Estimated by a model fitted to DFT

compound	space group	system	method	remark	result
baddeleyite-type hafnium oxide	-	Sn(Hf)-H(i) complex	ML-predicted HSE06 hybrid DFT	shallow levels aren't counted	(−/+) CTL below the CBM 1.79 eV
tetragonal strontium titanate	#140	N(O)-Na(i) complex	ML-HSE06 hybrid DFT	shallow levels aren't counted	(4+/5+) CTL below the CBM 1.96 eV
4H-SiC	P63mc	Cl on C's site next to interstitial Li	surrogate HSE06 hybrid DFT	shallow levels aren't counted	(−/0) CTL below the CBM 0.03 eV